* tetragonal Rh2AgVB (P4/mmm, no. 123): ML-DFT (r2SCAN) cohesive energy 5.18 eV/atom
* K2Rb4Mg3Cu6 (I4/mmm): ML-DFT (r2SCAN) cohesive energy 2.13 eV/atom
* tetragonal Te4PdAl5 (P4/mmm, no. 123): ML-DFT (r2SCAN) cohesive energy 3.46 eV/atom
* rhombohedral GaGePSe (R3m, no. 160): ML-r2SCAN+rVV10 cohesive energy 3.71 eV/atom